Surrogate-model predictions

{"formula": "alpha-Al2O3", "sg": "R-3c", "case": "Ag on Al's site next to Y on Al's site", "xc": "ML-estimated hybrid DFT (HSE06)", "remark": "shallow levels aren't counted", "(0/-1) charge transition level above the VBM [eV]": 1.41}
{"formula": "4H-SiC", "sg": "P63mc", "case": "Bi on Si's site next to interstitial Mn", "xc": "ML-predicted hybrid DFT (HSE06)", "remark": "shallow levels aren't counted", "(+1/0) charge transition level above the VBM [eV]": 1.93}
{"formula": "cubic boron nitride (BN)", "sg": "F4̄3m", "case": "S(N)–Mnᵢ complex", "xc": "surrogate hybrid DFT (HSE06)", "remark": "shallow levels aren't counted", "(+2/+1) charge transition level above the VBM [eV]": 3.01}
{"formula": "wurtzite gallium mononitride", "sg": "P6₃mc", "case": "pair made of a Li-for-Ga substitution and a vanadium interstitial", "xc": "ML-predicted hybrid DFT (HSE06)", "remark": "shallow levels aren't counted", "(0/-1) charge transition level above the VBM [eV]": 3.07}
{"formula": "beta-trisilicon tetranitride", "case": "Ge(Si)–Y(Si) complex", "xc": "ML-estimated hybrid DFT (HSE06)", "remark": "shallow levels aren't counted", "(+1/0) charge transition level above the VBM [eV]": 0.23}
{"formula": "zinc blende gallium monophosphide", "case": "Ca(Ga)–Va(Ga) complex", "xc": "estimated hybrid DFT (HSE06)", "remark": "shallow levels aren't counted", "(-1/-2) charge transition level above the VBM [eV]": 0.96}
{"formula": "zinc blende cadmium(II) telluride", "sg": "F4̄3m", "case": "Ge(Cd)–Na(Cd) complex", "xc": "ML-predicted hybrid DFT (HSE06)", "remark": "shallow levels aren't counted", "(+1/-1) charge transition level above the VBM [eV]": 1.13}
{"formula": "quartz (silicon(IV) oxide)", "sg": "P3₂21", "case": "Be(Si)–Cuᵢ complex", "xc": "estimated hybrid DFT (HSE06)", "remark": "shallow levels aren't counted", "(0/-1) charge transition level above the VBM [eV]": 2.74}
{"formula": "cubic BAs", "sg": "F-43m", "case": "interstitial F next to interstitial Mn", "xc": "ML-hybrid DFT (HSE06)", "remark": "shallow levels aren't counted", "(0/-1) charge transition level above the VBM [eV]": 1.77}
{"formula": "monoclinic ZrO2", "sg": "P21/c", "case": "F on O's site next to W on Zr's site", "xc": "ML-estimated hybrid DFT (HSE06)", "remark": "shallow levels aren't counted", "(+1/0) charge transition level above the VBM [eV]": 4.5}
{"formula": "CaF2", "sg": "Fm-3m", "case": "Sn on Ca's site next to interstitial H", "xc": "surrogate hybrid DFT (HSE06)", "remark": "shallow levels aren't counted", "(-1/-3) charge transition level above the VBM [eV]": 8.89}
{"formula": "m-hafnium dioxide", "case": "P(O)–Fᵢ complex", "xc": "ML-hybrid DFT (HSE06)", "remark": "shallow levels aren't counted", "(+6/+4) charge transition level above the VBM [eV]": 1.2}